# A fitted model's guesses for real and hypothetical materials

Within ML-RPBE, monoclinic Sc2WC2 (110) (C2/c, No. 15) is found to have an E_ads(O) from RPBE of -2.70 eV.

hexagonal LuTi4V3 (10-10) (P63/mmc, No. 194) was studied in ML-RPBE, where its E_ads(C) from RPBE equals 0.24 eV.

The (20-1) surface of Hf2Ti4N5 (C2/m) was studied in an ML model of the study of adsorption in HSE06 (starting from r2SCAN's structures), where its O adsorption energy (HSE06) equals -2.24 eV.

hexagonal ZrTa2SbC2 (10-10) (P63/mmc, No. 194) was studied in ML-RPBE, where its RPBE Ead(CO) equals -1.29 eV.

trigonal ZnIn2As2Te (10-10) (P3m1, No. 156) was studied in an ML model of the study of adsorption in HSE06 (starting from r2SCAN's structures), where its HSE06 adsorption energy of CO equals -0.19 eV.

Within ML-r²SCAN, the (110) surface of Fe2Co3 (I4/mmm) is found to have a r²SCAN adsorption energy of O of -0.79 eV.

orthorhombic SrPtCu (010) (Imma, No. 74) was studied in ML-r²SCAN, where its r²SCAN adsorption energy of H equals -0.76 eV.

cubic Ti9Pt7N2 (100) (Pm-3m, No. 221) was studied in an ML model of the study of adsorption in HSE06 (starting from r2SCAN's structures), where its H adsorption energy (HSE06) equals -0.87 eV.

orthorhombic Ir3Pd5 (221) (Cmmm, No. 65) was studied in ML-RPBE, where its E_ads(H) from RPBE equals -0.45 eV.

Within ML-r²SCAN, tetragonal SrGeMnTe4 (100) (P4/nbm, No. 125) is found to have a r²SCAN adsorption energy of NH3 of -0.85 eV.

The (10-12) surface of CaRh4B (P6/mmm) was studied in an ML model of the study of adsorption in HSE06 (starting from r2SCAN's structures), where its H adsorption energy (HSE06) equals -0.98 eV.

Within ML-r²SCAN, the (010) surface of MoCrC2 (Pmm2) is found to have a r²SCAN adsorption energy of H of -1.05 eV.